non-crystalline Mg0.68Si0.32OxNy (N/(N+O) = 0.5)
functional: ML-r2SCAN+rVV10
remark: a learned potential made the glass
density: 2.89 g/cm³

Ag12Al23Sr6Zn3 [R3m, No. 160], (11-20) face
functional: ML-r2SCAN
work function: 3.83 eV

two-layer LuHS slab
functional: ML-r2SCAN+rVV10
remark: this method failed a lab check
work of separation: 0.473 J/m²

amorphous Si8Se92
functional: ML-r2SCAN+rVV10
remark: a learned potential made the glass
Young's modulus: 11.4 GPa